Estimates, from a fitted model

# ML-estimated Poisson's ratio; ML-estimated volume per atom [Å³]; ML-estimated bulk modulus B [GPa]
EuV2InFe2O11 | 0.33, 13.1, 111
Cd0.84Ni0.16S (P63mc) | 0.36, 23, 63
SiC1.017B0.0135Ga0.0015 | 0.16, 10.4, 212
Ta4MnO11 | 0.32, 11.9, 181
HoO2 (holmium oxide) | 0.30, 12.4, 178
SrNbFeTe5 | 0.27, 28, 35.0
Ga3Te2 (gallium telluride) | 0.23, 27, 37.1
CoO3 (cobalt oxide) | 0.24, 11.9, 37.0
O1.971Y0.2Zr0.8 | 0.30, 11.9, 172
intermetallic RuTiY | 0.34, 19.8, 102
Be2FeBr7 | 0.28, 28, 13.3
Zr0.04Ta0.96C0.964 (zirconium tantalum carbide) | 0.23, 11.1, 341
Nd1.6Sm0.4SrFe2O7 | 0.30, 12.7, 155
La3CeC2 | 0.28, 26, 51
MnGe2 | 0.21, 15.0, 93
Rb2Eu2SnF10 (rubidium europium tin fluoride) | 0.29, 17.3, 36.4
Cu4Sb6.71Ge5.29 | 0.28, 23, 63
TiS0.1N0.9 | 0.23, 10.2, 264
AgLu(SO4)2 | 0.32, 12.8, 65
Fe2MnSi0.8Sb0.2 | 0.27, 11.8, 179
Sn3Nb4Ga | 0.27, 19.2, 136
Ba2TaNO3 | 0.27, 16.5, 112
Ho2Zr2O7 (holmium zirconium oxide) | 0.27, 13.1, 169
SrMn0.8Cu0.2Sb2 (strontium manganese copper antimonide) (No. 62) | 0.24, 28, 44.2
BGa4N5 | 0.25, 10.4, 217
LuZn6S8 (lutetium zinc sulfide) (No. 148) | 0.29, 20, 67
As3Cs6Tm | 0.31, 40, 18.0
Na3CoB2O6 | 0.29, 10.7, 73
YHo3Si3B3Ru6 | 0.28, 15.3, 170
Pr6Ho4ScNb3O24 | 0.27, 13.9, 139
intermetallic TiGa | 0.24, 16.0, 116
Sr2HfO4 (strontium hafnium oxide) | 0.26, 14.9, 129